compound  functional  unrelaxed work of separation [J/m²]
monolayer ZrNCl/ZrTe2 interface  ML-r2SCAN+rVV10  0.21
monolayer HfS2/CoSi2(110) interface  ML-r2SCAN+rVV10  0.53
monolayer α-In2Se3 (tetrahedral In down) on Cd(0001)  ML-r2SCAN+rVV10  0.36
monolayer α-In2Se3 (tetrahedral In down) on Os(10-10)  ML-r2SCAN+rVV10  4.05